Estimates from a network trained on simulations for possibly hypothetical materials (not first-principles results)

Calculations on a BiI<sub>3</sub> (0001) (R-3)/ZrO<sub>2</sub> (001) (P4<sub>2</sub>/nmc) heterostructure with ML-r2SCAN+rVV10 with HSE06 band edges yield a band offset VBM(BiI<sub>3</sub>) − VBM(ZrO<sub>2</sub>) of 1.93 eV. With ML-r2SCAN+U+rVV10, we obtain for KNaTiInCl<sub>6</sub> in #4 an estimated energy gap of 1.62 eV. With ML-DFT (r2SCAN), we obtain for Ba<sub>2</sub>Y<sub>3</sub>Si<sub>2</sub>O<sub>8</sub>Br<sub>5</sub> in #32 an optical dielectric constant of 3.31. With ML-DFT (r2SCAN), we obtain for WRh in contact with a-HfO<sub>2</sub> (remark: a learned potential made the glass; this method failed a lab check) a metal gate effective work function of 4.25 eV. Calculations on Xe (111) (Fm-3m) grown on CoAl<sub>2</sub>O<sub>4</sub> (110) (Fd-3m), fit 2 with ML-r2SCAN+rVV10 (remark: this method failed a lab check) yield an interface separation energy of 0.19 J m-2. With ML-DFT (r2SCAN), we obtain for amorphous SiO2/HfO2 with an oxide layer of 50% Ca and 50% V (remark: a learned potential made the glass; this method failed a lab check; the HfO2 is largely crystalline) a gate threshold voltage shift of -0.462 V. With ML-r2SCAN+rVV10, we obtain for the Rb<sub>2</sub>AgAu<sub>2</sub> (110) surface in #71 a specific surface energy of 0.42 J m-2. With ML-DFT (r2SCAN), we obtain for the (010) surface of SnTeO4 in Cmmm a DFT-r2SCAN adsorption energy of atomic hydrogen of -0.10 eV.